# A fitted model's guesses for real and hypothetical materials

[ML-r²SCAN] intermetallic ZrNiPt4Ga2 (space group P4/mmm, #123): formation energy with spin-orbit coupling = -0.72 eV/atom